Q: What does ML-r2SCAN+rVV10 give for single-layer Bi<sub>2</sub>Se<sub>3</sub>/Cu(100)?
A: The rigid work of separation is 1.52 J/m².